Machine-learning estimates, not calculations

Calculations on P on C's site next to Ru on Si's site in 4H-SiC (space group P63mc) with estimated DFT-HSE06 (remark: shallow levels aren't counted) yield a (2+/1+) charge transition level above the VBM of 0.98 eV.
Calculations on the C$_\text{i}$–O$_\text{i}$ complex in low quartz (silica) with ML-DFT-HSE06 (remark: shallow levels aren't counted) yield a (2+/1+) charge transition level above the VBM of 0.6 eV.